* amorphous SiO2/HfO2 with an oxide layer of 50% Ag and 50% Sr: ML-DFT-r2SCAN (remark: a learned potential made the glass; this method failed a lab check; the HfO2 is largely crystalline) threshold voltage shift -1.17 V
* amorphous SiO2/HfO2 with an oxide layer of 75% Cs and 25% Tl: ML-DFT-r2SCAN (remark: a learned potential made the glass; this method failed a lab check; the HfO2 is largely crystalline) threshold voltage shift -2.01 V